Ca3Zn6As3N11 [C2/m] | ML-DD-r2SCANH with spin-orbit coupling | excess of the smallest direct bandgap over the fundamental bandgap at the DD-r2SCANH level 0.010 eV
Li2NaBiBr6 [C2] | ML-r2SCAN+rVV10 shifted to the HSE06 gap | direct optical absorption onset E_onset at 1 μm⁻¹ 4.24 eV
SrCd2Bi2 [P-3m1] | ML-r2SCAN+rVV10 | first moment of the normalized phonon density of states 84 cm-1
B30H16N4 [P-1] | ML-r2SCAN + spin-orbit coupling | conduction-electron spin splitting 0.0 meV
La2Pd3AgP4 [P212121] | ML-r²SCAN | negative ratio of transverse to axial strain 0.325
Ti15Nb7Pt2Rh12 [P6/mmm] | ML-r²SCAN | bulk resistivity times mean free path along the axis where the product is largest 32.6 ×10⁻¹⁶ Ω m²
Co3Ir [P-6m2] | ML-r²SCAN | mean sound speed 3.22 km/s
CsInF4 [Pnma] | ML-r2SCAN shifted to the HSE06 gap | double refraction for 589 nm light 0.0132